Properties predicted by machine learning for possibly hypothetical materials:

Formula	Symmetry	Functional	Shear modulus [GPa]
Gd₃In₂	P4₂/mnm	ML-DFT (r2SCAN)	28.1
HfNb₇Ge₁₆	P4̄m2	ML-DFT (r2SCAN)	108
Ni3SiB	P21/m	ML-DFT (r2SCAN)	76
ordered LiSn₀.₅Ge₀.₅	F4̄3m	ML-r2SCAN+rVV10	23.4
Al₅CuSn₉MoPd₃₆	R3	ML-DFT (r2SCAN)	47.0
Ca₄GeNI	Cmcm	ML-r2SCAN+rVV10	34.4
ordered Hf₀.₅Zr₀.₅Ni₂Ga	P6̄m2	ML-DFT (r2SCAN)	70
FeAl₃O₄F₄	P6̄c2	ML-r2SCAN+U+rVV10	88
Ti₂AlRu₆O₁₁	R3̄m	ML-DFT (r2SCAN)	81
Na₅ReBi₂O₉	Cmmm	ML-DFT (r2SCAN)	34.8
Er₅Bi₃	R3̄m	ML-r2SCAN+rVV10	32.3
Ga₃P₄	Cm	ML-r2SCAN+rVV10	44.8
ordered Mo₀.₅W₀.₅Ru₂O₆	C2/m	ML-DFT (r2SCAN)	110
Sr4As2O	I4/mmm	ML-DFT (r2SCAN)	34.4
La2WO5(O2)	P21/c	ML-DFT (r2SCAN)	43.5
ordered Y₃PSe₀.₅S₁.₅	C2/m	ML-DFT (r2SCAN)	57